Approximate values from a learned model (not calculations).

formula & symmetry & case & functional & specific surface energy [J m⁻²] \\
\hline
LaS3 & P-421m & (102) surface & ML-r²SCAN & 0.47 \\
FeNi3Si & Cmcm & (100) surface & ML-r²SCAN & 2.21 \\
Co3Pd & P6_3/mmc, hexagonal & (11-20) slab & ML-r²SCAN & 2.17 \\
zinc indium selenide & P-42m, tetragonal & (001) slab & ML-r²SCAN+rVV10 & 0.56 \\
CaHg3 & P63/mmc & (11-20) surface & ML-GGA-PBEsol & 0.62 \\
Mo3N2 & R-3m, rhombohedral & (11-26) slab & ML-r²SCAN+rVV10 & 3.08 \\
BaAgTe2 & P2_1/c, monoclinic & (100) slab & ML-r²SCAN & 0.30 \\
lithium orthovanadate & C2/c, monoclinic & (11-1) slab & ML-r²SCAN & 0.62 \\
La2YRh9 & R-3m, rhombohedral & (01-15) slab & ML-r²SCAN & 1.75 \\
SnMo2O8 & P2_13, cubic & (110) slab & ML-r²SCAN & 0.61 \\
Sc3MgCo8 & R3m, rhombohedral & (11-20) slab & ML-r²SCAN & 2.12 \\
CuCdFeO4 & C222 & (111) surface & ML-r²SCAN+U+rVV10 & 1.33 \\
K2Ga2SeO3 & C2, monoclinic & (30-1) slab & ML-r²SCAN+rVV10 & 0.79 \\
PuNb14Si9 & I4/mmm & (104) surface & ML-RPBE & 2.02 \\
Co2PdPtGe2 & P4mm & (110) surface & ML-r²SCAN & 1.39 \\
SrYO3 & Pnma, orthorhombic & (121) slab & ML-r²SCAN & 0.85 \\
KCr4Ga4 & I4/m, tetragonal & (100) slab & ML-r²SCAN & 0.91 \\
La2Cu4Sn3Ge & P-4m2 & (100) surface & ML-r²SCAN & 1.02 \\
SrMn4O5 & I4/m, tetragonal & (310) slab & ML-r²SCAN+U & 0.71 \\
AgSbTe & Pnma, orthorhombic & (011) slab & ML-r²SCAN & 0.25 \\
Ca12Hf5GeO24 & P-1, triclinic & (1-13) slab & ML-r²SCAN & 1.12 \\
Y2SiSe & Pna21 & (010) surface & ML-r²SCAN & 0.79 \\
Co6Rh4Si2Ga7Al & C2/m & (001) surface & ML-GGA-PBEsol & 1.64 \\
Bi4Cu4W7O29(SO3) & P1, triclinic & (1-10) slab & ML-r²SCAN & 0.47 \\